Estimates, from a fitted model

Columns: ML-estimated volume per atom [Å³]; ML-estimated total thermal conductivity [W m⁻¹ K⁻¹]; ML-estimated highest phonon frequency [cm-1]; ML-estimated formation enthalpy [eV/atom]
Ce6Rb3Ge2Br29 | 33.8 0.45 230 -1.9
Zn2MoO4 | 11.32 3.8 734 -1.9
RbH4C6NO3 | 11.62 1.7 3141 -0.48
KAs2W3O14 | 14.11 2.3 1092 -2.0
Li2TeBr6 | 28.5 0.55 269 -1.0
Zr2CuSe6 | 22.9 2.9 256 -1.1
Ca2Zr4Ga6GeRh3 | 18.30 9 286 -0.80
Ti2Rb4H2O5F8 | 15.55 1.1 1645 -2.7